Estimates for ideal, clean interfaces

a film of orthorhombic hafnium disilicide (010) on cubic zinc gallate (100) was studied in estimated r2SCAN+rVV10 (remark: this method failed a lab check: work of separation), where its ideal work of separation equals 2.78 J m-2.
Pt₃Sn (111) in contact with zinc tungstate (010) was studied in estimated r2SCAN+rVV10 (remark: this method failed a lab check: a work of adhesion's change between two substrates), where its ideal work of separation equals 0.74 J m-2.
Pm-3m TiIr3(100) on Fd-3m Ti2C(100) was studied in estimated r2SCAN+rVV10, where its ideal work of separation equals 4.96 J m-2.
I4/mmm TiAl3(112) on Pm-3m ScPd3(111) was studied in estimated r2SCAN+rVV10, where its ideal work of separation equals 3.77 J m-2.
Within estimated r2SCAN+rVV10, a film of cubic PtIn₂ (111) on hexagonal nickel antimonide (0001) is found to have an ideal work of separation of 2.32 J m-2.
Ibam Ti6Ge5(010) on P63/mmc Re(10-11) was studied in estimated r2SCAN+rVV10, where its ideal work of separation equals 4.6 J m-2.
a film of tetragonal titanium trialuminide (001) on cubic calcium (111) was studied in estimated r2SCAN+rVV10, where its ideal work of separation equals 1.89 J m-2.
Pnma PtSi(100) on R-3m Pt2Te3(0001) was studied in estimated r2SCAN+rVV10, where its ideal work of separation equals 0.91 J m-2.